{"compound": "Mg2Si3O8", "space_group": "P63mc", "system": "(10-10) surface", "method": "ML-r2SCAN+U", "estimated band gap at the surface [eV]": 3.86}
{"compound": "monoclinic BaCoSbO5", "space_group": "C2/c", "system": "(1 0 0) facet", "method": "ML-r2SCAN+U", "estimated band gap at the surface [eV]": 1.33}
{"compound": "hexagonal Mg3SbN", "space_group": "P63/mmc", "system": "(10-12) facet", "method": "ML-r2SCAN+rVV10", "estimated band gap at the surface [eV]": 0.43}
{"compound": "orthorhombic BaCu(PO4)F", "space_group": "P212121", "system": "(0 0 1) facet", "method": "ML-DFT-r2SCAN", "estimated band gap at the surface [eV]": 0.88}
{"compound": "tetragonal magnesium mercury sulfide (MgHgS2)", "space_group": "P-4m2", "system": "(1 1 4) facet", "method": "ML-DFT-r2SCAN", "estimated band gap at the surface [eV]": 1.46}
{"compound": "monoclinic copper magnesium fluoride (CuMgF5)", "space_group": "P21/c", "system": "(1 1 -3) facet", "method": "ML-DFT-r2SCAN", "estimated band gap at the surface [eV]": 1.07}
{"compound": "cubic barium nickel molybdenum oxide (Ba2NiMoO6)", "space_group": "Fm-3m", "system": "(1 1 0) facet", "method": "ML-r2SCAN+U", "estimated band gap at the surface [eV]": 2.04}
{"compound": "tetragonal Ag2CdSiS4", "space_group": "I-4", "system": "(1 0 2) facet", "method": "ML-DFT-r2SCAN", "estimated band gap at the surface [eV]": 1.52}
{"compound": "Na2WO4", "space_group": "R-3", "system": "(11-20) surface", "method": "ML-DFT-r2SCAN", "estimated band gap at the surface [eV]": 4.95}
{"compound": "orthorhombic mercury zinc oxide (HgZn3O4)", "space_group": "Pmn21", "system": "(1 1 0) facet", "method": "ML-DFT-r2SCAN", "estimated band gap at the surface [eV]": 0.21}
{"compound": "cubic GeTeS", "space_group": "P213", "system": "(1 0 0) facet", "method": "ML-DFT-r2SCAN", "estimated band gap at the surface [eV]": 1.09}
{"compound": "MgBeS2", "space_group": "Pmc21", "system": "(110) surface", "method": "ML-DFT-r2SCAN", "estimated band gap at the surface [eV]": 3.77}
{"compound": "triclinic lutetium aluminum tungsten oxide (Lu17Al6WO36)", "space_group": "P1", "system": "(1 1 -1) facet", "method": "ML-DFT-r2SCAN", "estimated band gap at the surface [eV]": 1.14}
{"compound": "tetragonal Zn5SSe4", "space_group": "I-4m2", "system": "(0 0 1) facet", "method": "ML-DFT-r2SCAN", "estimated band gap at the surface [eV]": 2.03}
{"compound": "Sr2NiWO6", "space_group": "P21/c", "system": "(001) surface", "method": "ML-r2SCAN+U", "estimated band gap at the surface [eV]": 2.81}
{"compound": "Sc2P3O8", "space_group": "P-1", "system": "(001) surface", "method": "ML-r2SCAN+U", "estimated band gap at the surface [eV]": 1.90}